Surrogate-model predictions

Calculations on B-terminated W₂B(001) (CuAl2 structure) covered by Fe(110) with estimated r2SCAN+rVV10 (remark: this method has passed no lab check, and failed one on pairs that react) yield a W_sep of 4.73 J/m².
With estimated r2SCAN+rVV10, we obtain for P-6m2 MoC(10-10) on P6/mmm TaB2(10-12) a W_sep of 4.4 J/m².
Calculations on α-Ti₃AlC₂(0001) with a B2 PrCd(100) overlayer with estimated r2SCAN+rVV10 yield a W_sep of 2.66 J/m².
With estimated r2SCAN+rVV10, we obtain for tetragonal Nb₄N₅(001) with a cubic CoSi(100) overlayer a W_sep of 2.8 J/m².
Calculations on MoB₂(011̄2) (rhombohedral MoB₂ structure) covered by Ca(111) with estimated r2SCAN+rVV10 (remark: this method has passed no lab check, and failed one on pairs that react) yield a W_sep of 2.36 J/m².
With estimated r2SCAN+rVV10, we obtain for B32 LiGa(111) with a face-centered cubic Pt(111) overlayer a W_sep of 2.78 J/m².
Calculations on Pm-3m TbMg(110) on Pnnm CrB4(100) with estimated r2SCAN+rVV10 yield a W_sep of 3.86 J/m².
With estimated r2SCAN+rVV10, we obtain for NaCl-type HoS(100) with a tetragonal CoPt(100) overlayer a W_sep of 2.72 J/m².
Calculations on P63/mmc Ti2AlC(0001) on Fm-3m NdSe(100) with estimated r2SCAN+rVV10 yield a W_sep of 2.17 J/m².
Calculations on hexagonal Zr₃Al₃C₅(0001) with a hexagonal Co(101̄0) overlayer with estimated r2SCAN+rVV10 yield a W_sep of 3.29 J/m².
Calculations on cubic ScSe(100) with an orthorhombic Cr₃C₂(001) overlayer with estimated r2SCAN+rVV10 yield a W_sep of 2.32 J/m².
Calculations on cubic RuTe₂(100) with an orthorhombic CuSe₂(101) overlayer with estimated r2SCAN+rVV10 (remark: this method failed a lab check: work of separation) yield a W_sep of 1.14 J/m².
With estimated r2SCAN+rVV10, we obtain for α-Al(111) with a TiSi₂(001) [Fddd] overlayer a W_sep of 2.86 J/m².
Calculations on tetragonal Zr₃Si(100) with a MAX-phase Ti₂GaN(0001) overlayer with estimated r2SCAN+rVV10 yield a W_sep of 3.6 J/m².
Calculations on cubic Laves phase ZrW₂(110) with a Cu3Au-type VIr₃(110) overlayer with estimated r2SCAN+rVV10 yield a W_sep of 6.85 J/m².
With estimated r2SCAN+rVV10, we obtain for monoclinic ZrTe₃(001) with a hexagonal WB₂(0001) overlayer a W_sep of 1.95 J/m².